Estimates, from a fitted model

Columns: ML-estimated E_g [electron volts]; ML-estimated highest optical phonon frequency [cm⁻¹]; ML-estimated heat conductivity [W/m·K]; ML-estimated static dielectric constant; ML-estimated incompressibility [gigapascals]
B$_5$O$_9$RbSr is 4.40, 1517, 2.6, 5.9, 40.3
ordered Cs$_{2.75}$K$_{0.25}$VO$_4$ is 3.96, 837, 0.8, 8.5, 32.2
AlC$_9$N$_3$O$_5$ is 4.02, 2298, 6.1, 3.63, 16.9
zinc manganese telluride (Zn$_{0.8}$Mn$_{0.2}$Te) is 2.26, 210, 3.9, 10.5, 45.4
Si$_{0.95}$Mg$_{0.05}$ is 0.95, 526, 20, 13.0, 87
CsTa0.84Nb0.16O3 is 3.73, 878, 1.3, 46.7, 67
Rb$_{1.9}$Na$_{0.1}$TaAgS$_4$ is 2.78, 448, 0.73, 7.0, 16.9
K$_2$Cu$_{0.1}$Ag$_{0.9}$SnSe$_4$ is 1.70, 251, 0.53, 9.8, 19.1
CsTl0.27Rb0.63Cl3 is 2.91, 278, 0.55, 7.0, 12.2
potassium magnesium selenide (KMg$_3$Se$_3$) is 3.47, 317, 1.9, 8.8, 34.1
InAs$_{0.11}$N$_{0.89}$ is 0.66, 569, 26, 14.1, 119
lutetium zinc cobalt oxide (LuZnCoO$_4$) is 2.43, 666, 5.1, 12.0, 178
magnesium copper oxide (Mg$_{0.67}$Cu$_{0.33}$O) is 1.72, 625, 6.8, 11.6, 145
barium manganese strontium arsenide (BaMn$_{1.94}$Sr$_{0.06}$As$_2$) is 0.83, 234, 2.0, 21.5, 45.4
orthorhombic BiOCl$_{0.26}$I$_{0.74}$ (space group Pnma) is 1.85, 501, 0.9, 40.2, 40.0
Y$_{0.796}$In$_{0.199}$Eu$_{0.0045}$Ho$_{0.0005}$VO$_4$ is 3.42, 907, 5.5, 11.3, 131